Machine-learning estimates, not calculations

monoclinic zirconium(IV) oxide in P21/c, C-P pair (C_Zr–P_Zr); ML-hybrid DFT (HSE06); pairing energy (neutral pair from neutral constituents, energy released on pairing): 1.34 eV
4H-carborundum, Ge-H pair (Ge_Si–H_i); ML-hybrid DFT (HSE06); pairing energy (neutral pair from neutral constituents, energy released on pairing): 0.01 eV
beta-trisilicon tetranitride, K-Cr pair (K_Si–Cr_i); ML-estimated hybrid DFT (HSE06) (remark: shallow levels aren't counted); Ec − ε(2-/3-): 0.44 eV
α-aluminum(III) oxide in R-3c, Ge-Li pair (Ge_Al–Li_Al); ML-estimated hybrid DFT (HSE06) (remark: shallow levels aren't counted); ε(+/0) − Ev: 0.85 eV
gallium sesquioxide in C2/m, Ta–vacancy pair moving on the Ga sublattice, β-phase, q=-1; ML-estimated DFT (r2SCAN); migration barrier: 2.74 eV
zinc-blende gallium monoarsenide, F-F pair (F_As–F_i); estimated hybrid DFT (HSE06); pairing energy (Fermi energy at mid-gap, energy released on pairing): 2.09 eV
alpha-quartz GeO2 in P3121, Mg on Ge's site next to interstitial K; estimated hybrid DFT (HSE06); pairing energy (Mg_Ge (q = -2) + K_i (q = +1) → (Mg_Ge–K_i) (q = -1), energy released on pairing): 2.16 eV
bixbyite In2O3 in Ia-3, Mo on In's site next to a vacancy of O; estimated hybrid DFT (HSE06); pairing energy (Mo_In (q = +1) + V_O (q = +1) → (Mo_In–V_O) (q = +2), energy released on pairing): -0.07 eV